Estimated by a model fitted to DFT

ScGe₂(010) [Cmcm]/GaN(101̄0) [P6₃mc] interface | ML-r2SCAN+rVV10 (remark: this method failed a lab check: work of separation) | work of separation (WoS) 2.08 J m⁻²
TaC(100) [Fm3̄m]/CuAlTe₂(110) [I4̄2d] interface | ML-r2SCAN+rVV10 (remark: this method failed a lab check: work of separation) | work of separation (WoS) 0.76 J m⁻²
NiAl(110) [Pm3̄m]/PrH₂(111) [Fm3̄m] interface | ML-r2SCAN+rVV10 | work of separation (WoS) 1.68 J m⁻²
InGaAs₂(001) [P4̄m2] [zincblende (100)]/CdSe(110) [F4̄3m] interface | ML-r2SCAN+rVV10 | work of separation (WoS) 0.58 J m⁻²
HfSi₂(010) [Cmcm]/FeSe₂(001) [Pnnm] interface | ML-r2SCAN+rVV10 (remark: this method failed a lab check: work of separation) | work of separation (WoS) 2.79 J m⁻²
TbMg(110) [Pm3̄m]/AlN(112̄0) [P6₃mc] interface | ML-r2SCAN+rVV10 (remark: this method failed a lab check: work of separation) | work of separation (WoS) 1.91 J m⁻²
Ir(110) [Fm3̄m]/BaSrTi₂O₆(100) [I4mm] [perovskite (110)] interface | ML-r2SCAN+rVV10 (remark: this method failed a lab check: work of separation) | work of separation (WoS) 1.88 J m⁻²
Ac(111) [Fm3̄m]/ZnSnP₂(110) [I4̄2d] interface | ML-r2SCAN+rVV10 (remark: this method failed a lab check: work of separation) | work of separation (WoS) 2.04 J m⁻²
CrB(010) [Cmcm]/Ga₂O₃(100) [C2/m] interface | ML-r2SCAN+rVV10 (remark: this method failed a lab check: work of separation) | work of separation (WoS) 2.69 J m⁻²
PdF₄(110) [Fdd2]/La₂Pd₂O₅(100) [P4₂/m] interface | ML-r2SCAN+rVV10 | work of separation (WoS) 2.88 J m⁻²
In(110) [I4/mmm]/K(110) [Im3̄m] interface | ML-r2SCAN+rVV10 | work of separation (WoS) 0.85 J m⁻²
MgCN₂(011̄2) [R3̄m]/BeS(110) [F4̄3m] interface | ML-r2SCAN+rVV10 | work of separation (WoS) 0.38 J m⁻²
Ba₅Nb₄O₁₅(0001) [P3̄m1]/K₂SO₄(100) [Pnma] interface | ML-r2SCAN+rVV10 | work of separation (WoS) 0.69 J m⁻²
SrPd₂(111) [Fd3̄m]/SnO₂(101) [P4₂/mnm] interface | ML-r2SCAN+rVV10 (remark: this method failed a lab check: work of separation) | work of separation (WoS) 2 J m⁻²
Pd₃Sn(111) [Pm3̄m]/Ta₅Si₃(110) [I4/mcm] interface | ML-r2SCAN+rVV10 | work of separation (WoS) 3.81 J m⁻²
P63/mmc Zr(0001) on Im-3m K(100) | ML-r2SCAN+rVV10 | work of separation (WoS) 0.91 J m⁻²
C2/m NbSb2(001) on Pm-3m YZn(100) | ML-r2SCAN+rVV10 | work of separation (WoS) 2.63 J m⁻²
YH₂(110) [Fm3̄m]/LaRu₂(110) [Fd3̄m] interface | ML-r2SCAN+rVV10 | work of separation (WoS) 2.57 J m⁻²
Sb(011̄5) [R3̄m]/YNi₂(111) [Fd3̄m] interface | ML-r2SCAN+rVV10 | work of separation (WoS) 2.63 J m⁻²
La(111) on a Ta-terminated tungsten carbide-structured TaN(0001) substrate | ML-r2SCAN+rVV10 (remark: this method has passed no lab check, and failed one on pairs that react) | interfacial cleavage energy 3.14 J m⁻²
NbIr(110) [P4/mmm]/ScNiSb(100) [F4̄3m] interface | ML-r2SCAN+rVV10 (remark: this method failed a lab check: work of separation) | work of separation (WoS) 3.26 J m⁻²
I4/mmm SnF4(001) on P4/nmm SnO(001) | ML-r2SCAN+rVV10 | work of separation (WoS) 0.39 J m⁻²
Ti₅Si₄(001) [P4₁2₁2]/SrCaGe(100) [Pnma] interface | ML-r2SCAN+rVV10 (remark: this method failed a lab check: work of separation) | work of separation (WoS) 1.69 J m⁻²
FeP₂(101) [Pnnm]/SrN₂O₆(100) [Pa3̄] interface | ML-r2SCAN+rVV10 | work of separation (WoS) 0.47 J m⁻²
Ir₄Si₅(001) [P2₁/m]/B₆As(0001) [R3̄m] interface | ML-r2SCAN+rVV10 (remark: this method failed a lab check: work of separation) | work of separation (WoS) 3.36 J m⁻²
P63/mmc Tm(10-10) on I41/a CaZnF4(001) | ML-r2SCAN+rVV10 (remark: this method failed a lab check: work of separation) | work of separation (WoS) 2.59 J m⁻²
BaAg₅(112̄1) [P6/mmm]/Ti₂O₃(112̄0) [R3̄c] interface | ML-r2SCAN+rVV10 | work of separation (WoS) 0.94 J m⁻²
Be(0001) on NaF(110) (rock salt structure) | ML-r2SCAN+rVV10 (remark: this method failed a lab check: a work of adhesion's change between two substrates) | interfacial cleavage energy 0.54 J m⁻²
Pnma PrScO3(001) on Cmce BaB2Se6(001) | ML-r2SCAN+rVV10 | work of separation (WoS) 0.54 J m⁻²
P4mm PbTiO3(100) on Cmcm BaZnOS(010) | ML-r2SCAN+rVV10 | work of separation (WoS) 0.66 J m⁻²
PrPt₂(100) [Fd3̄m]/SiTe₂(011̄1) [P3̄m1] interface | ML-r2SCAN+rVV10 | work of separation (WoS) 2.23 J m⁻²
TaN(100) [Fm3̄m]/Bi₂GeTe₄(0001) [R3̄m] interface | ML-r2SCAN+rVV10 (remark: this method failed a lab check: work of separation) | work of separation (WoS) 0.93 J m⁻²